Properties predicted by machine learning (not simulated directly)

When non-crystalline Ti42Zr41Ca17 is calculated with ML-DFT-r2SCAN (remark: a learned potential made the glass; the modulus is about 15% above a fully relaxed glass's), the modulus of elasticity in tension is 50.1 GPa.
When the (101) surface of Zn(IO3)2 (P21) is calculated with ML-r²SCAN+U, the specific surface energy is 0.46 J/m^2.
When Zr3GeN (Cmcm) is calculated with ML-DFT-r2SCAN, the electrical resistivity at 300 K is 35.2 μΩ cm.
We ran ML-r²SCAN with HSE06 band edges on substitutional Nb on the Mg site in ordered Mg0.5Zn0.5Se0.5S0.5 (P3m1) (remark: further charges may be stable) and found that its (0/1+) charge transition level above the VBM is 1.90 eV.
We ran ML-r²SCAN, quasi-harmonic to first order on Ca2RuRh4B4 (Fmmm) and found that its r2SCAN-calculated average linear thermal expansivity at T = 300 K is 7.9 ppm/°C.
We ran ML-r²SCAN+rVV10 on 60.1HfO2-22.7Ta2O5-9.8SnO2-7.4SiO2 glass (mol%) (remark: a learned potential made the glass) and found that its density is 8.12 g/cm^3.
When 78.2SiO2-11.7Y2O3-10.1TiO2 glass (mol%) is calculated with ML-DFT-HSE06 (remark: a learned potential made the glass), the predicted bandgap energy with band tails included is 4.87 eV.
When Ge16Sb12Ga13Se59 glass is calculated with an ML model of a learned potential, the density is 4.76 g/cm^3.
When the (1 0 1) ZrNb2C2 surface (Fddd) is calculated with an ML model of the study of adsorption in HSE06+D4 (starting from r²SCAN's structures), the adsorption energy ΔE_H calculated with HSE06+D4 is -1.25 eV.
When Ge31As20Te28S21 glass is calculated with ML-r²SCAN+rVV10 (remark: a learned potential made the glass), the modulus of elasticity in tension is 25.1 GPa.
When HfSiO4 covered by crystalline Ta3Ir is calculated with ML-DFT-r2SCAN (remark: a learned potential made the glass; this method failed a lab check), the EWF is 4.26 eV.
We ran ML-r²SCAN+rVV10 on the 1L-PdSe2/Fe(110) interface and found that its ideal work of separation (unrelaxed) is 3.82 J/m^2.
We ran ML-DFT-r2SCAN on the a-SiO2/a-HfO2 heterostructure with a ternary oxide interlayer of 75 cation% Dy and 25 cation% Mo (remark: a learned potential made the glass; this method failed a lab check; the HfO2 is largely crystalline) and found that its threshold-voltage change (ΔV_TH) is -0.290 V.
We ran ML-DFT-r2SCAN on Si0.62B0.38O1.527N0.189 glass (remark: a learned potential made the glass) and found that its static relative permittivity ε_r is 3.92.
We ran ML-r²SCAN with HSE06 band edges on CuS2 in contact with Si(001), with Al segregated at the interface (remark: this method failed a lab check) and found that its electron Schottky barrier is 0.25 eV.
We ran ML-r²SCAN+rVV10 on 57ZnO·43SnO2 glass (remark: a learned potential made the glass) and found that its density is 6.19 g/cm^3.